Machine-learning estimates, not calculations

compound & theory & work of separation [J/m²] \\
\hline
orthorhombic Fe3C (010)/orthorhombic Nb3B4 (001) stack & surrogate r2SCAN+rVV10 & 4.3 \\
cubic ScF3 (100)/cubic MgAl2O4 (100) stack & surrogate r2SCAN+rVV10 & 2.6 \\